Q: What does ML-r2SCAN give for Ba3GeO (Cmcm) (remark: without LO-TO splitting)?
A: The top optical phonon is 293 cm-1.

Q: What does ML-r2SCAN give for trigonal SrCdZnSb$_2$ (#156) (remark: without LO-TO splitting)?
A: The top optical phonon is 163 cm-1.

Q: What does ML-r2SCAN give for orthorhombic TePtGe (#62) (remark: without LO-TO splitting)?
A: The top optical phonon is 225 cm-1.

Task: estimate the ML-r2SCAN+rVV10 result for MgAl2Te4 (I-42m) (remark: without LO-TO splitting).
Answer: top optical phonon 360 cm-1

Q: What does ML-r2SCAN+U give for monoclinic SrCo$_3$(V$_2$O$_7$)$_2$ (#14) (remark: without LO-TO splitting)?
A: The top optical phonon is 956 cm-1.

Q: What does ML-r2SCAN+rVV10 give for tetragonal SrCa$_2$SbP (#99) (remark: without LO-TO splitting)?
A: The top optical phonon is 295 cm-1.

Q: What does ML-r2SCAN give for K2HgCl4·H2O (Pbam) (remark: without LO-TO splitting)?
A: The top optical phonon is 3775 cm-1.

Q: What does ML-r2SCAN+rVV10 give for monoclinic Al$_2$Te$_5$ (#9) (remark: without LO-TO splitting)?
A: The top optical phonon is 360 cm-1.

Q: What does ML-HSE06 give for monoclinic SrMgNb$_2$SiO$_9$ (#5) (remark: without LO-TO splitting)?
A: The top optical phonon is 989 cm-1.

Q: What does ML-r2SCAN give for monoclinic CuH$_{14}$C$_{13}$N$_2$Cl$_2$O$_8$ (#14) (remark: without LO-TO splitting)?
A: The top optical phonon is 3496 cm-1.

Q: What does ML-r2SCAN give for monoclinic LaMoBO$_6$ (#4) (remark: without LO-TO splitting)?
A: The top optical phonon is 1337 cm-1.

Q: What does ML-r2SCAN give for cubic MgMn$_3$O$_4$ (#221) (remark: without LO-TO splitting)?
A: The top optical phonon is 466 cm-1.

Q: What does ML-r2SCAN+U give for monoclinic CoHF$_2$ (#14) (remark: without LO-TO splitting)?
A: The top optical phonon is 2291 cm-1.

Q: What does ML-r2SCAN+U give for trigonal MoInGaF$_6$ (#149) (remark: without LO-TO splitting)?
A: The top optical phonon is 501 cm-1.

Q: What does ML-r2SCAN give for monoclinic La$_2$CaGe$_2$P$_4$ (#12) (remark: without LO-TO splitting)?
A: The top optical phonon is 348 cm-1.

Task: estimate the ML-r2SCAN+rVV10 result for orthorhombic ZnGaSe$_3$ (#36) (remark: without LO-TO splitting).
Answer: top optical phonon 266 cm-1